Crystal & Space group & Method & θ_D [K] \\
\hline
IrPd₇ & Fm-3m, No. 225 & ML-DFT-r2SCAN & 297 \\
stannous fluoride & Pm, No. 6 & ML-r²SCAN+rVV10 & 197 \\
Sc4MgHf3 & R-3m & ML-DFT-r2SCAN & 287 \\
MnFe₃BAs₂ & P4₂/m, No. 84 & ML-r²SCAN+rVV10 & 382 \\